Surrogate-model predictions

ML-r²SCAN+rVV10 predicts that K3OI(100) (Pm-3m) with a FePt(001) (P4/mmm) overlayer (remark: this method failed a lab check: work of separation) has an ideal work of separation of 1.36 J/m^2.